ML estimates for possibly hypothetical materials (not first-principles results):

amorphous W81Li10B9 oxide
functional: ML-r2SCAN
remark: a learned potential made the glass
dielectric constant κ (static): 10.9

K3LaF6 (P21/c)
functional: ML-r2SCAN
shear modulus G: 11.9 GPa

amorphous Si0.58Al0.28Y0.14OxNy (N/(N+O) = 0.38)
functional: ML-HSE06
remark: a learned potential made the glass
estimated electronic gap counting tail states: 4.44 eV

Ca8SbP5 (I-4)
functional: ML-r2SCAN
shear modulus G: 26.6 GPa

amorphous Te0.58Ti0.32Pb0.1O1.9
functional: ML-r2SCAN+rVV10
remark: a learned potential made the glass
E: 52.7 GPa

ZrLi2H6 (Ama2)
functional: ML-r2SCAN
effective hole mass: 0.83 m0

SnCuNb2F18 (P2_1/c), point defect O_F
functional: ML-r2SCAN+rVV10 with HSE06 band edges
remark: further charges may be stable
(+1/0) defect level above the top of the valence band: 1.12 eV

Rb8Te3WCl12F6(10-3) slab (P-1), from the bulk band edges
functional: ML-HSE06
ionization potential: 5.29 eV

Mo5Si3(101) deposited on Al4SiC4(10-10)
functional: ML-r2SCAN+rVV10 with HSE06 band edges
remark: this method failed a lab check
n-type Schottky barrier height: 0.65 eV

Al7InN8 (Cm), point defect N_Al
functional: ML-HSE06
remark: further charges may be stable
(0/-1) defect level above the top of the valence band: 2.53 eV

amorphous Sb61Ge4Te35
functional: ML-r2SCAN with HSE06's shift
remark: a learned potential made the glass; this method failed a lab check
estimated E_Tauc: 0.32 eV

interface between Au2Ga and diamond(111)
functional: ML-r2SCAN with HSE06 band edges
remark: this method failed a lab check
n-type Schottky barrier height: 4.20 eV

CdSi2Ge8Te13 (Cm)
functional: ML-r2SCAN+rVV10
ΔH_f: -0.03 eV per atom

Ti with Re in solid solution (800 K)
functional: ML-r2SCAN
ΔG_seg at grain boundaries: -0.44 eV

Nd2BaS4(302) slab (Pnma)
functional: ML-r2SCAN+rVV10
surface energy σ: 0.84 J/m2

amorphous N55Zr45 oxide
functional: ML-r2SCAN with HSE06's shift
remark: a learned potential made the glass; this method failed a lab check
estimated E_Tauc: 4.25 eV